Machine-learning estimates, not calculations

Q: What does ML-r²SCAN give for migration of the Sb interstitial in corundum Al$_2$O$_3$ [R$\bar{3}$c, rhombohedral] (charge state +3)?
A: The migration barrier is 3.18 eV.

Q: What does ML-predicted HSE give for migration of the Co interstitial in 3C-SiC [F$\bar{4}$3m, cubic] (charge state 0)?
A: The migration barrier is 1.74 eV.